Output of a DFT surrogate for materials that may not exist:

ML-r2SCAN+rVV10 run on gadolinium lutetium silver selenide Gd₃LuAg₄Se₈ (space group P3₁, #144) finished: hole mass = 0.63 m_e